# Estimates from a network trained on simulations for known or invented materials (not calculations)

crystal  symmetry  case  theory  remark  mid-gap defect formation energy in the most favourable chemical-potential limit [eV]
AlNdO₃  Imma, No. 74  interstitial zirconium atom  an ML model of the study of a defect (r²SCAN, against HSE06's band edges, with one trapped carrier's self-interaction removed)  further charges may be stable  4.07
ordered Sn₀.₅Ge₀.₅O₂  Cmmm, No. 65  bismuth substitutional on germanium  an ML model of the study of a defect (r²SCAN, against HSE06's band edges, with one trapped carrier's self-interaction removed)  further charges may be stable  1.79